Surrogate-model predictions

At the estimated r2SCAN level, Sn(Nb) diffusing via V(Nb) in bcc Nb shows a migration energy of 1.07 eV.
According to ML-predicted HSE06, a nearest-neighbor pair of titanium replacing a silicon atom and platinum at a silicon site in 4H-SiC (remark: shallow levels aren't counted) has a 0/-1 level relative to the VBM of 1.4 eV.
According to estimated HSE06, substitutional N on the O sublattice next to Re substituting for Si in α-quartz SiO2 has a binding energy with the Fermi level at the conduction band's bottom of -0.53 eV.
According to ML-HSE06, the Hf_Ga-Hf_In pair in InGaZnO4 in P2/m (an ordered alloy) has a binding energy of the pair in charge state +2 of -0.03 eV.
At the surrogate r2SCAN level, Ni_Si–V_Si pair in CoSi2 in Fm-3m (fluorite-type) shows a rate-limiting migration barrier of 1.75 eV.
According to ML-predicted HSE06, a Hf_Ga substitution paired with interstitial H in wurtzite GaN has a binding energy, neutral complex from neutral partners of 1.92 eV.
At the ML-estimated r2SCAN level, vacancy-assisted Cd on Al sites (with V_Al) in charge state -4 in Al2O3 in C2/m (θ-phase) shows a migration barrier of 2.39 eV.
At the ML-predicted HSE06 level, In_Si bound to a nearest-neighbour Si vacancy carrying total charge -2 in Si (diamond-cubic) shows a diffusion barrier of 2.12 eV.
At the estimated HSE06 level, interstitial Y with charge +3 in HfO2 in Pca21 (polar orthorhombic) shows a long-range migration barrier of 2.56 eV.
At the ML-HSE06 level, a single Zr atom replacing Al and a single Mn atom replacing Al on neighbouring sites in wurtzite AlN shows a binding energy of the pair in charge state 0 of 0.76 eV.
According to surrogate r2SCAN, the P interstitial, q = -1 in ZnO (wurtzite) has a hopping barrier for long-range diffusion of 1.15 eV.
According to ML-estimated HSE06, C on As's site next to Nb on B's site in zinc-blende BAs has a binding energy for C_As(-1) + Nb_B(+1) → C_As–Nb_B(0) of 1.24 eV.
According to ML-r2SCAN, interstitial Ta atoms in charge state +5 in Hf0.5Zr0.5O2 in hafnia's polar orthorhombic form, with Hf and Zr in alternate (001) planes has a migration barrier of 2.37 eV.
According to ML-estimated HSE06, a nearest-neighbor pair of an extra, interstitial carbon atom and nitrogen at an oxygen site in monoclinic ZrO2 has a complex binding energy, N_O(-1) + C_i(+1) → N_O–C_i(0) of 1.16 eV.
At the ML-predicted HSE06 level, a single Zr atom replacing In paired with the Cl-on-P substitution at nearest-neighbour distance in zinc-blende InP shows a binding energy (positive if they attract) (Cl_P(+2) + Zr_In(+1) → Cl_P–Zr_In(+3)) of -0.67 eV.
At the ML-estimated HSE06 level, C occupying one Si site next to an extra N atom between lattice sites in zinc-blende SiGe (an ordered alloy) shows a E_B (neutral) of 0.83 eV.
At the ML-predicted HSE06 level, Y occupying one Ge site in the first coordination shell of P occupying one O site in alpha-quartz GeO2 in P3121 shows a binding energy (positive if they attract) (P_O(+2) + Y_Ge(0) → P_O–Y_Ge(+2)) of 4.17 eV.
According to surrogate HSE06, the Al_Ge-Zn_Ge complex in diamond-cubic Ge in Fd-3m has an association energy for Al_Ge(-1) + Zn_Ge(-2) + h⁺ → Al_Ge–Zn_Ge(-2) of -0.41 eV.
At the ML-estimated HSE06 level, Ga on the Al sublattice and the Be_Al substitutional defect on neighbouring sites in zinc-blende AlAs shows a binding energy evaluated at the valence band's top of 0.01 eV.
At the estimated HSE06 level, interstitial Sn with Re on the Sn sublattice as its nearest neighbour in litharge-type SnO (remark: shallow levels aren't counted) shows a transition level above valence band (+3/+1) of 0.19 eV.
At the estimated HSE06 level, substitutional C on the La site and a single P atom replacing O side by side in hexagonal La2O3 in P-3m1 shows a complex binding energy with E_F at the conduction band's bottom of 0.95 eV.
According to ML-HSE06, Ga on the B sublattice next to the Mg_B substitutional defect in cubic BN has a neutral complex dissociation energy of 0.15 eV.
According to ML-estimated r2SCAN, interstitially diffusing K with charge +1 in SnO2 (rutile) has an energy barrier for diffusion (excluding formation) of 0.29 eV.
At the ML-estimated HSE06 level, the Mn interstitial adjacent to a single Ga vacancy in β-Ga2O3 (remark: shallow levels aren't counted) shows a transition level for +2/+1 relative to the VBM of 1.15 eV.